Output of a DFT surrogate for materials that may not exist (not first-principles results)

Rb3CrGa3PSe12 in P-1 by ML-r2SCAN+rVV10 -> average phonon frequency ⟨ω⟩ 147 cm-1
Cu2CdSiTe2S2 in C2 by ML-r2SCAN -> average phonon frequency ⟨ω⟩ 177 cm-1
K6S2IBr in P4/mmm by ML-r2SCAN+rVV10 -> average phonon frequency ⟨ω⟩ 109 cm-1
HfSc7S8 in Fm-3m by ML-r2SCAN -> average phonon frequency ⟨ω⟩ 220 cm-1
SrAsP in Pm by ML-r2SCAN -> average phonon frequency ⟨ω⟩ 164 cm-1
YTi in Pm-3m by ML-r2SCAN -> average phonon frequency ⟨ω⟩ 130 cm-1
Zr4CuAuAs2 in C2/m by ML-r2SCAN -> average phonon frequency ⟨ω⟩ 155 cm-1
Sm3CuSiS7 in P6_3 by ML-r2SCAN -> average phonon frequency ⟨ω⟩ 219 cm-1
CsBS2O8 in P2/c by ML-r2SCAN -> average phonon frequency ⟨ω⟩ 553 cm-1
K3AlP2 in Ibam by ML-r2SCAN+rVV10 -> average phonon frequency ⟨ω⟩ 175 cm-1
Ba6Sc2Ga4O15 in P2/c by ML-r2SCAN -> average phonon frequency ⟨ω⟩ 292 cm-1
CsH in P1 by ML-r2SCAN+rVV10 -> average phonon frequency ⟨ω⟩ 293 cm-1
LaNbAl5 in P4/mmm by ML-r2SCAN -> average phonon frequency ⟨ω⟩ 214 cm-1
HfWC in P-62m by ML-r2SCAN -> average phonon frequency ⟨ω⟩ 299 cm-1
Li2MgH4 in P2_1/c by ML-r2SCAN -> average phonon frequency ⟨ω⟩ 644 cm-1
Cs2SmF5 in Pnma by ML-r2SCAN -> average phonon frequency ⟨ω⟩ 178 cm-1
Be2Cr3Br3Cl2 in C2 by ML-r2SCAN+rVV10 -> average phonon frequency ⟨ω⟩ 229 cm-1
FrAsS3 in C2/m by ML-r2SCAN+rVV10 -> average phonon frequency ⟨ω⟩ 177 cm-1
Rh2LaSn in Fm-3m by ML-r2SCAN -> average phonon frequency ⟨ω⟩ 101 cm-1
LiAlSi2As4 in Pna2_1 by ML-r2SCAN -> average phonon frequency ⟨ω⟩ 246 cm-1
Cd3AsCl2Br in Pm by ML-r2SCAN+rVV10 -> average phonon frequency ⟨ω⟩ 123 cm-1
Ba2CaIn2As4 in C2/m by ML-r2SCAN+rVV10 -> average phonon frequency ⟨ω⟩ 121 cm-1
BaYAgTe2S in P-1 by ML-r2SCAN+rVV10 -> average phonon frequency ⟨ω⟩ 117 cm-1
BaY2S4 in Pnma by ML-r2SCAN+rVV10 -> average phonon frequency ⟨ω⟩ 182 cm-1